A fitted model's guesses for known or invented materials:

formula  space group  case  method  remark  result
Y2Sc4SiS5  Cmmm  -  ML-r²SCAN  -  electron-phonon resistivity at 300 K 28.2 uOhm cm
Li3AgSnGe3Te6  P1  Te-site Pb (Pb_{Te})  ML-HSE06  further charges may be stable  (0/1-) defect level above the top of the valence band 0.50 eV